Estimates, from a fitted model

For the model, Zn0.04Mg2.96Sb1.5Sn0.49Te0.01 gets an ML-estimated fundamental band gap of 0.9 eV.